Surrogate-model predictions

Task: estimate the surrogate r²SCAN+rVV10 result for the Y$_{2}$Si$_{2}$O$_{7}$(110) (thortveitite type)–Ni(001) interface (remark: this method failed a lab check: a work of adhesion's change between two substrates).
Answer: work of separation 1.36 J/m2

Q: What does surrogate r²SCAN+rVV10 give for cubic HfN(100) on top of hexagonal PbI$_{2}$(0001) (remark: this method failed a lab check: work of separation)?
A: The work of separation is 0.56 J/m2.

Q: What does surrogate r²SCAN+rVV10 give for P63/mmc Mg(0001) on P3121 IrGe4(10-10)?
A: The work of separation is 1.76 J/m2.

Q: What does surrogate r²SCAN+rVV10 give for orthorhombic Pd$_{7}$Se$_{4}$(110) on top of rhombohedral NaRhO$_{2}$(0001) (remark: this method failed a lab check: work of separation)?
A: The work of separation is 1.21 J/m2.

Q: What does surrogate r²SCAN+rVV10 give for P42/mnm RuO2(100) on I4/mmm CaO2(001) (remark: this method failed a lab check: work of separation)?
A: The work of separation is 0.66 J/m2.

Q: What does surrogate r²SCAN+rVV10 give for hexagonal Ti$_{2}$AlC(0001) on top of hexagonal Zr$_{5}$Si$_{3}$(0001)?
A: The work of separation is 4.07 J/m2.

Q: What does surrogate r²SCAN+rVV10 give for cubic NdHg(111) on top of monoclinic Ag$_{2}$SiS$_{3}$(001) (remark: this method failed a lab check: work of separation)?
A: The work of separation is 1.92 J/m2.

Task: estimate the surrogate r²SCAN+rVV10 result for hexagonal Re(0001) on top of cubic PbSe(100) (remark: this method failed a lab check: work of separation).
Answer: work of separation 1.75 J/m2

Task: estimate the surrogate r²SCAN+rVV10 result for cubic HoTl(100) on top of hexagonal MoTe$_{2}$(0001) (remark: this method failed a lab check: work of separation).
Answer: work of separation 1.39 J/m2

Task: estimate the surrogate r²SCAN+rVV10 result for cubic Cu$_{3}$TaS$_{4}$(110) on top of cubic AlAs(110).
Answer: work of separation 0.88 J/m2

Q: What does surrogate r²SCAN+rVV10 give for hexagonal Zr(0001) on top of hexagonal ZrTe(11$\bar{2}$0)?
A: The work of separation is 2.36 J/m2.

Task: estimate the surrogate r²SCAN+rVV10 result for cubic NdZn(110) on top of tetragonal ZnGa$_{2}$S$_{4}$(100) (remark: this method failed a lab check: work of separation).
Answer: work of separation 1.5 J/m2

Task: estimate the surrogate r²SCAN+rVV10 result for cubic V(111) on top of cubic Mo$_{3}$Ga(100).
Answer: work of separation 5.55 J/m2

Task: estimate the surrogate r²SCAN+rVV10 result for Pm-3m RuAl(110) on P213 FeSi(100) (remark: this method failed a lab check: work of separation).
Answer: work of separation 4.54 J/m2

Task: estimate the surrogate r²SCAN+rVV10 result for rhombohedral B$_{13}$C$_{2}$(0001) on top of hexagonal LaGa$_{2}$(0001).
Answer: work of separation 3 J/m2

Task: estimate the surrogate r²SCAN+rVV10 result for cubic ScAl$_{3}$(111) on top of trigonal BaZnO$_{2}$(0001) (remark: this method failed a lab check: work of separation).
Answer: work of separation 1.36 J/m2

Q: What does surrogate r²SCAN+rVV10 give for tetragonal Mo$_{3}$B$_{2}$(100) on top of orthorhombic LiC(101) (remark: this method failed a lab check: work of separation)?
A: The work of separation is 1.92 J/m2.

Q: What does surrogate r²SCAN+rVV10 give for R-3m PdCoO2(0001) on Fd-3m YPt2(111)?
A: The work of separation is 5.22 J/m2.

Q: What does surrogate r²SCAN+rVV10 give for tetragonal Nb$_{5}$Se$_{4}$(100) on top of cubic Ge(111) (remark: this method failed a lab check: work of separation)?
A: The work of separation is 0.87 J/m2.

Task: estimate the surrogate r²SCAN+rVV10 result for hexagonal TaS$_{2}$(0001) on top of cubic PrMg$_{2}$(110).
Answer: work of separation 2.46 J/m2

Q: What does surrogate r²SCAN+rVV10 give for tetragonal Pa(101) on top of hexagonal WC(10$\bar{1}$0)?
A: The work of separation is 5.05 J/m2.

Task: estimate the surrogate r²SCAN+rVV10 result for orthorhombic MgB$_{4}$(101) on top of orthorhombic Na$_{2}$PtO$_{2}$(001).
Answer: work of separation 1.68 J/m2

Task: estimate the surrogate r²SCAN+rVV10 result for cubic HfMo$_{2}$(100) on top of cubic ZrRh$_{3}$(100).
Answer: work of separation 5.56 J/m2

Task: estimate the surrogate r²SCAN+rVV10 result for cubic Pd$_{3}$Sn(111) on top of cubic YPd$_{3}$(111).
Answer: work of separation 3.37 J/m2